Sr4Cr2MoWO12 in P-1; ML-r2SCAN+U; ΔEf -2.8 eV atom⁻¹
Mo3 O26 Sn6 V2 in Pm, #6; ML-r2SCAN+rVV10; ΔEf -2.0 eV atom⁻¹
Ga1 Ru4 Sb1 Si2 in P-6m2, #187; ML-r²SCAN; ΔEf -0.3 eV atom⁻¹
Al6 Au2 Ba7 Sr3 in I4/mmm, #139; ML-r²SCAN; ΔEf -0.3 eV atom⁻¹
Mo1 Nb2 Ta3 in P21/m, #11; ML-r²SCAN; ΔEf -0.1 eV atom⁻¹
C2 F1 Sc3 in Cmcm, #63; ML-r²SCAN; ΔEf -1.5 eV atom⁻¹
Cr1 Ir2 O7 in P-1, #2; ML-r²SCAN; ΔEf -1.2 eV atom⁻¹
Ag1 Ga1 Pd4 in C2/m, #12; ML-r²SCAN; ΔEf -0.3 eV atom⁻¹
Al5V3Te9Se3 in I-43m; ML-r2SCAN+U; ΔEf -0.6 eV atom⁻¹
Ac1 As1 O3 in P21/m, #11; ML-rev-vdW-DF2; ΔEf -2.6 eV atom⁻¹
As9 Ge16 K3 Si8 in Pmmn, #59; ML-r²SCAN; ΔEf -0.1 eV atom⁻¹
Ba7 Cl47 Gd1 Se1 Th8 in P1, #1; ML-r2SCAN+rVV10; ΔEf -2.7 eV atom⁻¹